These calculated values have been blurred a little, so none is exact.

With the approximate HSE06+SOC functional, the hole barrier from the first layer into the second for the MgS1−xSex (x = 0.5625)/Zn0.5Cd0.125Mg0.375Se heterojunction, coherently strained to (001)-oriented InP works out to about -0.51 eV.
Modelling tetragonal BaSe3(001)/SiO2(001) [P4_12_12] with approximate r²SCAN+rVV10, one finds that the work of separation is 1.74 J/m².
With the approximate PBE0 functional, the transition level above valence band (0/-4) for a C-on-B substitution adjacent to a C-on-B substitution in zinc-blende BN (remark: some electrons of C_B–C_B(-4) may be the host's own; C_B–C_B(-4) may not be converged) works out to about 5.6 eV.
Within approximate HSE06, the binding energy (positive if they attract) (between neutral defects) for a Be-on-B substitution adjacent to a C-on-B substitution in cubic BN comes to about 6.04 eV.
For sample 11 of the contact of amorphous Ti0.50Si0.50 on silicon with Si replaced by Ga at plane 4, site 1 (4 Si neighbours), we find the approximate r²SCAN (VASP, relaxed) shift of the electron barrier to be about 0.3 eV.
Our approximate r²SCAN+rVV10 with HSE06 band edges estimate of the electron barrier from the lower sheet into the upper for HfS2/TeO2 bilayer is -2.10 eV.
In this work, the shift of the band offsets (In0.5Ga0.5P less GaAs) for a substitutional Al impurity (Ga or In site) at the In0.5Ga0.5P/GaAs(001) interface (1.56 × 10¹⁴ atoms per square centimeter) at the approximate HSE06 level is -0.01 eV.
The free energy of segregation to grain boundaries obtained with approximate r²SCAN for cobalt containing dissolved zirconium at 450 kelvin is about -1.1 eV.
